Machine-learning estimates, not calculations

estimated HSE06 gives the Ag_Hf-Mg_Hf pair in HfO2 (Pca21) (remark: shallow levels aren't counted) a E(-4/-5) − E_VBM of 2.36 eV.